README: all listed values are machine-learned estimates of what the stated method would give and should not be cited as calculations or measurements. Some random noise has been added.

For B-terminated titanium diboride (0001) covered first with 0.44 ML of H and then with iridium(111) (remark: this method has passed no lab check, and failed one on pairs that react), the ML-estimated r2SCAN+rVV10 relaxed separation work is 2.54 J m-2.
Note on the platinum(111)/magnesium gallate (001) interface after the addition of C at 5.1 atoms per nm² (remark: not checked against measurements): work of adhesion (energy per area to part the interface into relaxed surfaces, leaving the impurity where the energy is lower) with ML-estimated r2SCAN is about 0.36 J m-2.
The interfacial work of separation (both surfaces relaxed, impurity retained by the one that binds it more strongly) that ML-estimated r2SCAN+rVV10 assigns to gallium(010) in contact with cobalt monosilicide (001) across an interface containing 10.4 atoms of O per square nanometre (remark: this method has passed no lab check, and failed one on pairs that react) is about 1.82 J m-2.
For the relaxed interfacial work of separation of MoSi-terminated trimolybdenum silicide (001) coated with indium(101), with H at a coverage of 2/3 ML at the boundary (remark: not checked against measurements), ML-estimated r2SCAN yields 0.8 J m-2.
With ML-estimated r2SCAN+rVV10, the interfacial work of separation for the nickel monoaluminide (110)/beryllium aluminate (100) stack with Cr at 10.4 atoms per nm² between the layers (remark: this method failed a lab check: a work of adhesion's change between two substrates) is about 2.3 J m-2.
The ML-estimated r2SCAN functional places the relaxed film-substrate work of separation for the interface between strontium(111) and Al-terminated Ti2AlC(0001) containing S at 9.6 atoms per nm² (remark: not checked against measurements) at 0.4 J m-2.
The work of separation after relaxation for the tin(100)/zinc aluminate (001) boundary decorated with 9.2 atoms/nm² of B (remark: not checked against measurements), according to ML-estimated r2SCAN, is about 1.04 J m-2.
